Approximate values from a learned model.

When Ba2ScPt4Ge3 (P-4m2) is calculated with ML-r2SCAN, the shear modulus is 24 GPa.
When a dilute Ir solute in Al (Fm-3m) is calculated with ML-r2SCAN, the heat of solution from its element is -2.2 eV.
When the (10-11) surface of rhombohedral LaIr<sub>3</sub> (R-3m, #166) is calculated with ML-r²SCAN+rVV10, the surface energy is 2.1 J/m².
When the (10-10) surface of hexagonal Ta<sub>4</sub>SiC<sub>2</sub> (P6<sub>3</sub>/mmc, #194) is calculated with ML-RPBE, the adsorption energy of H by RPBE is -0.7 eV.
We ran ML-r2SCAN on triclinic ScCo<sub>2</sub>SiC (P1, #1) and found that its plasma frequency is 2.1 eV.
When monoclinic K<sub>2</sub>SiO<sub>3</sub> (P2<sub>1</sub>/c, #14) is calculated with ML-r2SCAN, the hole mass is 14 m_e.
We ran ML-r²SCAN+rVV10 on V<sub>3</sub>B<sub>4</sub>(110) on top of trigonal La<sub>2</sub>O<sub>3</sub>(01-11) (remark: this method failed a lab check) and found that its work of separation is 1.6 J/m².
We ran ML-r²SCAN+rVV10 on MgTe<sub>2</sub>(100) on top of CaI<sub>2</sub>(0001) (remark: this method failed a lab check) and found that its work of separation is 0.2 J/m².
We ran an ML model of a dielectric-dependent hybrid with spin–orbit coupling on the junction between NaSbO<sub>3</sub> and CaHf<sub>0.25</sub>Sn<sub>0.75</sub>O<sub>3</sub>, strained to BaZrO<sub>3</sub> (001) (remark: this method failed a lab check) and found that its hole barrier from the first layer into the second is 0.3 eV.
When Sr(111) on ScPO4(100) (zircon structure) is calculated with ML-r²SCAN+rVV10 (remark: this method failed a lab check), the work of separation is 0.9 J/m².
We ran ML-r2SCAN on rhombohedral La<sub>2</sub>Al<sub>17</sub> (R-3m, #166) and found that its resistivity at 300 K is 18 μΩ cm.
We ran ML-r2SCAN on AcPd2As2 (I4/mmm) and found that its bulk modulus is 105 GPa.
When an AuIn<sub>2</sub>/InGaP<sub>2</sub>(001) stack is calculated with ML-r2SCAN, the interface energy is 0.7 J/m².
When the (10-1) surface of monoclinic Ta<sub>12</sub>WO<sub>33</sub> (C2, #5) is calculated with ML-r²SCAN+rVV10, the ionization potential is 6.3 eV.
When orthorhombic In<sub>3</sub>Nb<sub>2</sub>S (Immm, #71) is calculated with ML-r2SCAN, the resistivity at 300 K is 54 μΩ cm.
We ran ML-r2SCAN on the (101) surface of tetragonal LaNbRuGe<sub>2</sub> (I-4m2, #119) and found that its surface energy is 1.5 J/m².
When Ba5Ca8Mn4O21 (I4/m) is calculated with ML-r²SCAN+U (remark: without LO-TO splitting), the top optical phonon is 692 cm⁻¹.
We ran ML-r2SCAN on the (0001) surface of rhombohedral Mn<sub>3</sub>V(PO<sub>4</sub>)<sub>6</sub> (R3, #146) and found that its adsorption energy of CO by r2SCAN is -1.0 eV.
When orthorhombic V<sub>2</sub>FeIn<sub>5</sub> (Pbam, #55) is calculated with ML-r2SCAN, the energy of formation is 0.0 eV per atom.
We ran ML-r²SCAN+rVV10 on the (001) surface of monoclinic LiLaBi<sub>4</sub>O<sub>12</sub> (P2<sub>1</sub>/m, #11) and found that its ionization potential is 7.4 eV.
When orthorhombic Ba<sub>4</sub>Cr<sub>2</sub>H<sub>3</sub>F<sub>11</sub> (P2<sub>1</sub>2<sub>1</sub>2<sub>1</sub>, #19) is calculated with ML-r2SCAN (remark: without LO-TO splitting), the top optical phonon is 1867 cm⁻¹.
We ran ML-r²SCAN+rVV10 with HSE06 band edges on Co(0001) on SiC(10−10) (4H structure) and found that its electron barrier is 1.6 eV.
We ran ML-r2SCAN on the interface between crystalline MoIrN<sub>2</sub> and a-Al<sub>2</sub>O<sub>3</sub> (remark: a learned potential made the glass) and found that its unrelaxed work of separation is 1.7 J/m².
We ran ML-r2SCAN on a single aluminum impurity atom in hexagonal Sc (P6<sub>3</sub>/mmc, #194) and found that its heat of solution from its element is -1.0 eV.
We ran ML-r²SCAN+rVV10 on rhombohedral Cs<sub>3</sub>AgS<sub>2</sub> (R-3c, #167) and found that its shear modulus is 5 GPa.
When orthorhombic Ba<sub>3</sub>Ni<sub>4</sub>Ge<sub>4</sub> (Immm, #71) is calculated with ML-r2SCAN, the plasma frequency is 3.0 eV.
We ran ML-r2SCAN on amorphous Si40Te41S19 (remark: a learned potential made the glass) and found that its static dielectric constant is 9.
We ran ML-r²SCAN+rVV10 on orthorhombic Li<sub>2</sub>MgGeO<sub>4</sub> (Pmn2<sub>1</sub>, #31) (temperature: 300) and found that its mean lattice thermal conductivity with one isotope of each element at 300 K by the Boltzmann equation in r2SCAN is 20 W/(m K).
We ran ML-r2SCAN on the (110) surface of tetragonal MgEr<sub>2</sub>O<sub>4</sub> (P4<sub>1</sub>22, #91) (remark: 4f levels left out) and found that its ionization potential is 5.2 eV.
We ran ML-r2SCAN on IrIn6Ge2 (P-62m) and found that its plasma frequency is 4.9 eV.
We ran ML-r2SCAN on the interface between crystalline Mo<sub>3</sub>SrN<sub>4</sub> and a-ZrO<sub>2</sub> (remark: a learned potential made the glass; this method failed a lab check) and found that its effective work function is 3.7 eV.
We ran an ML model of a dielectric-dependent hybrid with spin–orbit coupling on the junction between K<sub>0.5</sub>Na<sub>0.5</sub>SbO<sub>3</sub> and Ba<sub>0.5</sub>Pb<sub>0.5</sub>Hf<sub>0.75</sub>Ti<sub>0.25</sub>O<sub>3</sub>, strained to PbSnO<sub>3</sub> (001) (remark: this method failed a lab check) and found that its hole barrier from the first layer into the second is -0.9 eV.